Estimates for ideal, clean interfaces

With surrogate r²SCAN+rVV10, we obtain for Im-3m Mo(110) on F-43m ZrCoBi(110) (remark: this method failed a lab check: work of separation) a work of interfacial separation of 3.93 J/m².
With surrogate r²SCAN+rVV10, we obtain for a P6_3/mmc Er(0001)/Fm-3m Rb2S(111) junction (remark: this method failed a lab check: work of separation) a work of interfacial separation of 0.45 J/m².
With surrogate r²SCAN+rVV10, we obtain for a Cmcm ScGe(001)/Pnma MoO3(100) junction (remark: this method failed a lab check: work of separation) a work of interfacial separation of 1.67 J/m².
With surrogate r²SCAN+rVV10, we obtain for a film of Ir(001) on SrVO3(110) (remark: this method has passed no lab check, and failed one on pairs that react) a work of separation (WoS) of 1.79 J/m².